These notes report only estimates from a machine-learned model of what the named methods would give, not calculations or measurements. Some random noise has been added.

The estimated r2SCAN functional places the segregation energy (final minus initial energy as the dopant leaves the semiconductor interior for the best interface site) for the ScRu/Si(111) interface with substitutional In (remark: an idealized interface) at -1.8 eV.
Within the estimated r2SCAN approximation, the segregation energy for Pt at an interstitial site at the interface of Nb5Si3 on SiGe(001) (remark: an idealized interface) takes the value -2.1 eV.
This section concerns a single Be atom replacing Si at the Rh/Si(111) interface (remark: an idealized interface), whose best-site segregation energy in estimated r2SCAN is -1.9 eV.
As for the Er/SiGe(001) heterointerface hosting an interstitial H atom (remark: an idealized interface), the segregation energy with estimated r2SCAN comes out at -2.0 eV.
Using estimated r2SCAN, we find that the segregation energy (minimum dopant energy over interface sites minus its energy within the semiconductor) for the N_i defect located at the Ge(110)/Rh (fcc) boundary (remark: an idealized interface) is about -1.5 eV.
Estimated r2SCAN puts the bulk-to-interface segregation energy for one C atom in an interstitial position located at the Ge(111)/Ru2Si boundary (remark: an idealized interface) at about -2.3 eV.
In the estimated r2SCAN description of the Ge_Si substitutional defect at the buried interface of Ni5Ga3-covered Si(111) (remark: an idealized interface), the minimum segregation energy (interface minus semiconductor interior, at the most favourable site) is 0.20 eV.
Entry for the Bi_Si substitutional defect at an interface site in the BaGe6 (relaxed from COD 4341768)/Si(001) stack (remark: an idealized interface): estimated r2SCAN dopant segregation energy (best interface site relative to the semiconductor interior, negative if the interface is preferred) = -2.3 eV.
With the estimated r2SCAN functional, the segregation energy (best interface site versus semiconductor bulk, negative values favour pile-up) for one S atom in place of a host Si atom at the buried interface of Os (hcp)-covered Si(110) (remark: an idealized interface) works out to -1.7 eV.
[estimated r2SCAN] The segregation energy (dopant energy at the best interface site minus that inside the semiconductor) for an extra B atom between lattice sites at the interface that Si(001) forms with CoAl (remark: an idealized interface) is -3.48 eV.
The table lists the estimated r2SCAN interfacial segregation energy (energy at the preferred interface site, taking the semiconductor interior as zero) for the Te-on-Si substitution at the junction of amorphous SiO2 and Si(001) (remark: an idealized interface; a learned potential made the glass) as -0.9 eV.
The segregation energy (energy change on moving the dopant from inside the semiconductor to its most stable interface site) obtained with estimated r2SCAN for one B atom in place of a host Si atom where Li (bcc) meets Si(001) (remark: an idealized interface) is about -0.94 eV.
Checked the estimated r2SCAN segregation energy (dopant energy at the best interface site minus that inside the semiconductor) for an extra Nb atom between lattice sites at the interface between NiGe and Si(001) (remark: an idealized interface) and got -2.3 eV.
The estimated r2SCAN value of the bulk-to-interface transfer energy (dopant energy at the best interface site minus that in the semiconductor) for the H_i defect at the interface of amorphous Zr0.7La0.3O1.85 on Si(001) (remark: an idealized interface; a learned potential made the glass) is about -0.7 eV.
